# A fitted model's guesses for real and hypothetical materials (not first-principles results)

According to an ML model of a learned potential, amorphous germanium-tellurium-selenium (21 at.% Ge, 62 at.% Te and 17 at.% Se) has a density of 5.09 g/cm³.